ML-r²SCAN+U predicts that CuNi4O5 (P-1) has a valence-band hole effective mass of 2.58 m₀. ML-r²SCAN gives a neutral oxygen vacancy in tetragonal Na<sub>14</sub>Zn<sub>7</sub>Si<sub>7</sub>Bi<sub>2</sub>O<sub>31</sub> (I-4, No. 82) (O-rich) an E<sub>form</sub> of 4.37 eV. ML-r²SCAN+rVV10 with HSE06 band edges gives the Ru (11-20)–single-layer GaSe interface (remark: this method failed a lab check) a φ<sub>Bn</sub> of 1.04 eV. ML-r²SCAN gives the Y–As exchange defect in rhombohedral Rb<sub>3</sub>Y<sub>2</sub>(AsO<sub>4</sub>)<sub>3</sub> (R-3c, No. 167) (charge: 0) an E<sub>f</sub> (close antisite pair) of 4.07 eV. ML-r²SCAN on a learned potential's paths gives Sr migration by the vacancy mechanism in SrV2O6 (C222) (charge: 2, path: the easiest) a migration barrier of 1.91 eV. ML-HSE gives the (151) monoclinic KFeV<sub>2</sub>O<sub>7</sub> surface (P2/c, No. 13) (from the bulk band edges) an ionization energy of 8.46 eV. ML-r²SCAN+rVV10 predicts that amorphous La58Ti33Ge9 oxide (remark: a learned potential made the glass) has an E-modulus of 88 GPa. ML-GGA-PBEsol predicts that the (110) surface of HfV4Sb4 (I4/m) has a specific surface energy of 0.72 J/m^2. ML-r²SCAN gives HfNi on a-Al<sub>2</sub>O<sub>3</sub>, interfacial oxygen 4.5 nm⁻² (remark: a learned potential made the glass) a work of separation W<sub>sep</sub> without relaxation of 3.33 J/m^2. ML-r²SCAN gives AgPt2 (P42/mnm) an estimated band gap of 0.00 eV. ML-r²SCAN+rVV10 gives rock-salt NdTe (100)/tetragonal Ca<sub>4</sub>As<sub>2</sub>O (001) (remark: this method failed a lab check) a work of separation of 0.71 J/m^2. ML-r²SCAN gives the (11-20) surface of SnZr3 (P63/mmc) a specific surface energy of 1.56 J/m^2. ML-r²SCAN+rVV10 gives tetragonal KIn<sub>2</sub>PTe<sub>2</sub> (P-42m, No. 111) a directionally averaged lattice thermal conductivity κ<sub>l</sub> at room temperature for a monoisotopic composition (Peierls–Boltzmann equation, r2SCAN) of 1.87 W/(m K). ML-r²SCAN gives KCa2Th6In14S2 (R-3m) a shear modulus μ of 30.8 GPa. ML-r²SCAN+rVV10 with HSE06 band edges predicts that the cubic GaAs (100)/antifluorite Mg<sub>2</sub>Si (111) interface has a valence-band offset (film minus the substrate) of 0.02 eV. ML-r²SCAN gives AlSi23 (Pmn21) (remark: without LO-TO splitting) a highest Γ-point phonon frequency of 514 cm-1. ML-r²SCAN predicts that the (101) orthorhombic Sr<sub>3</sub>NbNO<sub>8</sub> surface (Imm2, No. 44) (from the bulk band edges) has an ionization energy of 5.12 eV. ML-r²SCAN+U gives orthorhombic SbAsPd<sub>2</sub>O<sub>7</sub> (P2<sub>1</sub>2<sub>1</sub>2<sub>1</sub>, No. 19) a ΔE<sub>f</sub> of -1.06 eV per atom. ML-r²SCAN predicts that a-SiBON (34.3 at.% Si, 3.8 at.% B, 37.1 at.% O and 24.8 at.% N) (remark: a learned potential made the glass) has an ε(0) of 5.36. ML-r²SCAN+rVV10 with HSE06 band edges gives the Os (10-10)–single-layer HfSe<sub>2</sub> interface (remark: this method failed a lab check) a φ<sub>Bn</sub> of 0.35 eV. ML-HSE gives Mg on Al's site in Ca3Al3NbSi2O14 (P321) (remark: further charges may be stable) an ε(0/-) − E<sub>v</sub> of 1.05 eV. ML-r²SCAN predicts that 4H-SiC (0001) contacted by V<sub>3</sub>Si has an interface energy per unit area of 2.05 J/m^2. ML-r²SCAN with HSE06 band edges predicts that YZn12 on β-Ga2O3(001) (remark: this method failed a lab check) has a φ<sub>Bn</sub> of 0.25 eV. ML-HSE gives trigonal FeRuSbO<sub>6</sub> (P312, No. 149) an optical dielectric constant of 6.25.